Neural-network predictions.

the Ba0.5Ca0.5Hf0.25Sn0.75O3/CaSn0.5Ge0.5O3 heterojunction grown on LSAT(001) was studied in an ML model of a dielectric-dependent hybrid + spin-orbit coupling (remark: this method failed a lab check), where its E_v(Ba0.5Ca0.5Hf0.25Sn0.75O3) - E_v(CaSn0.5Ge0.5O3) equals -0.02 eV. Within ML-r²SCAN, hexagonal HoCo4Pt in P-6m2 is found to have a shear modulus of elasticity of 60 GPa. a hexagonal Dy(10-10)/tetragonal Zn3P2(001) stack was studied in ML-r²SCAN+rVV10 with HSE06 band edges (remark: this method failed a lab check; 4f levels left out), where its electron barrier height equals 0.71 eV. Within ML-HSE06, amorphous S12As4Se84 (remark: a learned potential made the glass) is found to have a predicted energy gap excluding band tails of 2.29 eV.